Surrogate-model predictions

estimated r2SCAN gives Ni(i) diffusion in bixbyite indium oxide in #206 (1+ charge state) a migration barrier of 0.61 eV.
ML-HSE06 gives a nearest-neighbor S(O)–Cl(O) pair in α-alumina a binding energy of the complex (neutral defects, energy cost of separating the pair) of 0.43 eV.
estimated HSE06 gives an interstitial vanadium atom next to Se at the O position in monoclinic hafnium oxide in #14 a binding energy of the complex ((Se(O)–vanadium(i)) (q = +5) from Se(O) (q = +2) + vanadium(i) (q = +3), energy cost of separating the pair) of -0.76 eV.
ML-predicted HSE06 predicts that O on C's site next to Te on Si's site in 4H-SiC in P63mc (remark: shallow levels aren't counted) has a charge-state transition level (+/0) referenced to the VBM of 2.41 eV.
estimated HSE06 predicts that O on Ge's site next to Pd on Ge's site in zinc-blende SiGe in F-43m (an ordered alloy) has a binding energy of the complex ((O(Ge)–Pd(Ge)) (q = -2) from O(Ge) (q = 0) + Pd(Ge) (q = -2), energy cost of separating the pair) of 0.77 eV.
ML-estimated r2SCAN predicts that vacancy-mediated Se diffusion on the N sublattice in zinc blende boron nitride in #216 (2+ charge state) has a migration barrier of 6.32 eV.
ML-HSE06 predicts that Bi migration by the interstitial mechanism in TiO2 in P42/mnm (rutile, charge +3) has a migration barrier of 1.67 eV.
ML-predicted HSE06 predicts that a nearest-neighbor Va(In)–Ta(In) pair in cubic indium phosphide in #216 has a binding energy of the complex ((Ta(In)–Va(In)) (q = 0) from Ta(In) (q = +2) + Va(In) (q = -2), energy cost of separating the pair) of 1.44 eV.
surrogate r2SCAN predicts that Ca(i) diffusion in zinc blende gallium antimonide in #216 (2+ charge state) has a migration barrier of 1.27 eV.
ML-estimated r2SCAN predicts that vacancy-mediated Y diffusion on the C sublattice in diamond-cubic carbon in #227 (3+ charge state) has a migration barrier of 8.62 eV.
estimated HSE06 gives a nearest-neighbor Lu(Zn)–Br(O) pair in wurtzite zinc oxide a binding energy of the complex ((Br(O)–Lu(Zn)) (q = +2) from Br(O) (q = +1) + Lu(Zn) (q = +1), energy cost of separating the pair) of -0.68 eV.
ML-HSE06 predicts that a nearest-neighbor W(In)–Na(In) pair in InGaZnO4 (IGZO) in #10 (alloy in an ordered configuration) has a binding energy of the complex (Fermi energy at the valence band edge, energy cost of separating the pair) of 0.75 eV.